Estimates, from a fitted model

For each compound: ML-estimated average atomic volume [Å³]; ML-estimated Debye temperature Θ_D [kelvin]; ML-estimated formation energy [eV per atom]; ML-estimated volume modulus [GPa]; ML-estimated hardness [GPa]
SrRu$_{4}$Ge$_{12}$ 17.47, 351, -0.30, 130, 6.6
Ag$_{1.19}$Li$_{0.8}$Te 23.1, 165, -0.53, 42, 0.75
Li$_{3}$Nb$_{6}$O$_{22}$SbY$_{2}$ 11.93, 479, -2.88, 120, 7.6
Rb$_{2}$Al$_{2}$As$_{3}$ 28.6, 215, -0.70, 28, 2.57
RbTa$_{3}$Br$_{4}$F$_{30}$ 16.34, 166, -2.15, 12, 1.47
SrClZnP₂O₉ 13.28, 407, -2.21, 61, 3.94
Pbca CaH12O4Br4N2F4 13.36, 219, -1.13, 15, 0.54
CuSH$_{7}$N$_{2}$C$_{4}$Br 11.64, 248, -0.09, 14, 1.80
BLi$_{2}$Sr$_{3}$O$_{2}$ 21.5, 303, -1.55, 39, 3.12
V5Rh2 13.62, 454, -0.30, 220, 6.6
Mg$_{0.02}$CrFe$_{0.98}$AsF 13.45, 314, -1.06, 90, 4.67
ZrSe$_{5}$ 25.7, 166, -0.77, 26, 1.70
DyNO4 12.06, 370, -1.79, 90, 2.34
I4/mmm CaAu$_{5}$Bi 20.3, 147, -0.31, 100, 1.87
Ba2Ta2O6F 14.71, 336, -3.37, 120, 7.4
P6/mmm CaAlGe 22.7, 288, -0.52, 51, 3.76